These calculated values have been blurred a little, so none is exact

Task: estimate the approximate HSE06 result for the complex formed by a Sr-on-Zr substitution and a Ta-on-Zr substitution (Sr_Zr–Ta_Zr) in monoclinic ZrO₂ [P2₁/c, no. 14].
Answer: ε(2-/-) − E_v 4.68 eV

Task: estimate the approximate HSE06 result for the complex formed by a F-on-O substitution and a Mo-on-In substitution (F_O–Mo_In) in bixbyite In₂O₃.
Answer: ε(2+/3+) − E_v 1.93 eV

Task: estimate the approximate HSE06 result for the complex formed by a S-on-C substitution and an O interstitial (S_C–Oᵢ) in 4H-SiC [P6₃mc, no. 186] (remark: S_C–O_i(+2) is lower with its parts further apart).
Answer: ε(0/2+) − E_v 1.58 eV

Q: What does approximate HSE06 give for the complex formed by an Al-on-Ge substitution and the O vacancy (Al_Ge–V_O) in quartz-type GeO₂?
A: The ε(0/+) − E_v is 3.17 eV.

Q: What does approximate HSE06 give for the complex formed by a C-on-Si substitution and the N vacancy (C_Si–V_N) in beta-Si₃N₄ (remark: C_Si–v_N can rearrange into a lower defect)?
A: The acceptor ionization energy (-/0) is 3.93 eV.

Q: What does approximate HSE06 give for the complex formed by a Se-on-P substitution and the In vacancy (Se_P–V_In) in zinc blende InP [F4̄3m, no. 216] (remark: Se_P–v_In can rearrange into a lower defect)?
A: The acceptor ionization energy (-/0) is 0.25 eV.

Q: What does approximate HSE06 give for the complex formed by a Ga-on-Al substitution and a Ga-on-Al substitution (Ga_Al–Ga_Al) in θ-Al₂O₃ (remark: some electrons of Ga_Al–Ga_Al(-2) may be the host's own; the host may rearrange around Ga_Al–Ga_Al(-2))?
A: The ε(2-/0) − E_v is 6.09 eV.

Task: estimate the approximate HSE06 result for the complex formed by a C-on-O substitution and a Li interstitial (C_O–Liᵢ) in low quartz (SiO₂) (remark: the host may rearrange around C_O–Li_i(+3); C_O–Li_i(+3) may not be converged; C_O–Li_i(+1) is lower with its parts further apart).
Answer: ε(+/3+) − E_v 1 eV

Q: What does approximate HSE06 give for the complex formed by a Mg-on-B substitution and a Mg-on-B substitution (Mg_B–Mg_B) in h-BN [P6₃/mmc, no. 194] (remark: Mg_B–Mg_B(+2) can rearrange into a lower defect; the host may rearrange around Mg_B–Mg_B(+2); the host may rearrange around Mg_B–Mg_B(+1); Mg_B–Mg_B can rearrange into a lower defect)?
A: The ε(+/2+) − E_v is 0.43 eV.

Task: estimate the approximate HSE06 result for the complex formed by a Fe-on-Ga substitution and a Li-on-Ga substitution (Fe_Ga–Li_Ga) in β-Ga₂O₃.
Answer: ε(0/+) − E_v 1.27 eV

Q: What does approximate HSE06 give for a vacancy of W next to interstitial H in 2H-WS2 [P63/mmc]?
A: The acceptor ionization energy (-/0) is 0.15 eV.

Task: estimate the approximate HSE06 result for the complex formed by a B-on-Al substitution and the N vacancy (B_Al–V_N) in wurtzite AlN (remark: B_Al–v_N can rearrange into a lower defect).
Answer: acceptor ionization energy (-/0) 4.79 eV